ML estimates for possibly hypothetical materials (not simulated directly)

Calculations on Ga4Nb3Cs2Cl7O11 in Amm2 with ML-r²SCAN (remark: without LO-TO splitting) yield a highest Γ-point phonon frequency of 954 1/cm.

With an ML model of a dielectric-dependent hybrid with spin–orbit coupling, we obtain for PbTiO3/La0.5Bi0.5ScO3 on AgSbO3(001) (remark: this method failed a lab check) a VBM of PbTiO3 relative to La0.5Bi0.5ScO3 of 0.20 eV.

With ML-r²SCAN, we obtain for Mg2CdZnSe4 in R3 a r2SCAN electronic dielectric constant of 5.13.

With ML-r²SCAN with HSE06 band edges, we obtain for the HfNi2Si2/Si(100) interface, with interfacial Ga (remark: this method failed a lab check) a barrier height ΦBn of 0.54 eV.

With ML-r²SCAN, we obtain for BiBa2O3N in Cmcm an estimated energy band gap of 0.69 eV.

Calculations on interstitial Cl in Nb2P4O15 in P21 (in the growth that favours it most) with ML-r²SCAN with HSE06 band edges (remark: further charges may be stable) yield a defect formation energy at mid-gap of 1.52 eV.

With ML-HSE06, we obtain for the (114) Cd5SSe4 surface in I-4m2 (from the bulk band edges) an ionization potential (IP) of 6.33 eV.

Calculations on Re3Zn2Ti8C7 in Imm2 with ML-r²SCAN yield an estimated energy band gap of 0.00 eV.

With ML-r²SCAN+rVV10 with HSE06 band edges, we obtain for Pt3Sn(111) on ZrO2(101) (tetragonal zirconia structure) a barrier height ΦBn of 2.18 eV.

With ML-r²SCAN+rVV10, we obtain for Zn19.1Ge11.6Ga10.8O58.5 glass (remark: a learned potential made the glass) an energy of formation from the elements of -1.75 eV per atom.

Calculations on the (110) surface of GaCo3Tc5 in P213 with an ML model of the study of adsorption in HSE06+D4 (starting from r²SCAN's structures) yield a hydrogen adsorption energy E_ads at the HSE06-D4 level of -0.94 eV.

Calculations on a BiLuO3/PbHfO3 heterostructure on a (001) SrTiO3 substrate with an ML model of a dielectric-dependent hybrid with spin–orbit coupling (remark: this method failed a lab check) yield a VBM of BiLuO3 relative to PbHfO3 of 0.38 eV.